# ML estimates for real and hypothetical materials (not calculations)

With ML-r2SCAN with HSE06 band edges, we obtain for a Fe3Si contact on Ge(111) (remark: this method failed a lab check) an electron barrier of 0.55 eV.
With ML-r2SCAN with HSE06 band edges, we obtain for a TiB2 contact on GaN(000-1) (remark: this method failed a lab check) an electron barrier of 0.14 eV.
With ML-r2SCAN with HSE06 band edges, we obtain for Zr2Si on AlN(0001) (remark: this method failed a lab check) an electron barrier of 2.48 eV.
With ML-r2SCAN with HSE06 band edges, we obtain for V2Ga5 on In2AsP(110) (remark: this method failed a lab check) an electron barrier of -0.05 eV.
With ML-r2SCAN with HSE06 band edges, we obtain for a VRh contact on AlGaAs2(001) (remark: this method failed a lab check) an electron barrier of 0.90 eV.
Calculations on a Ca2In contact on InAs(001) with ML-r2SCAN with HSE06 band edges (remark: this method failed a lab check) yield an electron barrier of -0.74 eV.
With ML-r2SCAN with HSE06 band edges, we obtain for a PtPb4 contact on Si(111), with interfacial Sb (remark: this method failed a lab check) an electron barrier of 0.53 eV.
Calculations on a VCo2Ga contact on AlGaN2(0001) with ML-r2SCAN with HSE06 band edges (remark: this method failed a lab check) yield an electron barrier of 1.45 eV.
With ML-r2SCAN with HSE06 band edges, we obtain for a Cu contact on AlGaN2(000-1) (remark: this method failed a lab check) an electron barrier of 2.81 eV.
With ML-r2SCAN with HSE06 band edges, we obtain for a Zr3Si2 contact on SiGe(110) (remark: this method failed a lab check) an electron barrier of 0.53 eV.
Calculations on Ca2In on 3C-SiC(001) with ML-r2SCAN with HSE06 band edges (remark: this method failed a lab check) yield an electron barrier of 0.48 eV.
With ML-r2SCAN with HSE06 band edges, we obtain for a LaPt5 contact on c-BN(110) (remark: this method failed a lab check) an electron barrier of 2.63 eV.
Calculations on a BaGe6 contact on Si(111) with ML-r2SCAN with HSE06 band edges (remark: this method failed a lab check) yield an electron barrier of 0.67 eV.
Calculations on a ZrNi contact on Si(111), with interfacial Ir with ML-r2SCAN with HSE06 band edges (remark: this method failed a lab check) yield an electron barrier of 0.41 eV.
Calculations on a V2B3 contact on AlP(001) with ML-r2SCAN with HSE06 band edges (remark: this method failed a lab check) yield an electron barrier of 0.70 eV.
With ML-r2SCAN with HSE06 band edges, we obtain for a PdSb contact on F-terminated diamond(111) (remark: this method failed a lab check) an electron barrier of 1.07 eV.
With ML-r2SCAN with HSE06 band edges, we obtain for a ZrGa2 contact on ZnTe(110) (remark: this method failed a lab check) an electron barrier of 1.04 eV.
With ML-r2SCAN with HSE06 band edges, we obtain for a Pt3Zn contact on diamond(111) (remark: this method failed a lab check) an electron barrier of 4.36 eV.
With ML-r2SCAN with HSE06 band edges, we obtain for a NiGa contact on SiGe(110) (remark: this method failed a lab check) an electron barrier of 0.68 eV.
Calculations on a TaMoN contact on GaN(000-1) with ML-r2SCAN with HSE06 band edges (remark: this method failed a lab check) yield an electron barrier of 0.97 eV.
Calculations on a Ti2N contact on BP(001) with ML-r2SCAN with HSE06 band edges (remark: this method failed a lab check) yield an electron barrier of 1.12 eV.
With ML-r2SCAN with HSE06 band edges, we obtain for a Ca5Sb3 contact on AlGaN2(0001) (remark: this method failed a lab check) an electron barrier of 0.92 eV.
With ML-r2SCAN with HSE06 band edges, we obtain for a ScPd2Ga contact on AlN(0001) (remark: this method failed a lab check) an electron barrier of 2.84 eV.
Calculations on a HfH2 contact on Si(111), with interfacial Ca with ML-r2SCAN with HSE06 band edges (remark: this method failed a lab check) yield an electron barrier of 0.31 eV.
With ML-r2SCAN with HSE06 band edges, we obtain for FeGe on 4H-SiC(0001) (remark: this method failed a lab check) an electron barrier of 1.14 eV.
Calculations on a TiNi contact on CdZnTe2(001) with ML-r2SCAN with HSE06 band edges (remark: this method failed a lab check) yield an electron barrier of 0.65 eV.
Calculations on a Ni3Ge contact on InAs(001) with ML-r2SCAN with HSE06 band edges (remark: this method failed a lab check) yield an electron barrier of -0.31 eV.
Calculations on an AuGa contact on 6H-SiC(000-1) with ML-r2SCAN with HSE06 band edges (remark: this method failed a lab check) yield an electron barrier of 2.07 eV.
Calculations on RuGa on Si(111), with segregated B with ML-r2SCAN with HSE06 band edges (remark: this method failed a lab check) yield an electron barrier of 0.73 eV.
With ML-r2SCAN with HSE06 band edges, we obtain for InBi on AlGaN2(10-10) (remark: this method failed a lab check) an electron barrier of 1.92 eV.
Calculations on an Au contact on CdZnTe2(001) with ML-r2SCAN with HSE06 band edges (remark: this method failed a lab check) yield an electron barrier of 0.72 eV.
Calculations on a NbCr2 contact on GaAs(001) with ML-r2SCAN with HSE06 band edges (remark: this method failed a lab check) yield an electron barrier of 0.61 eV.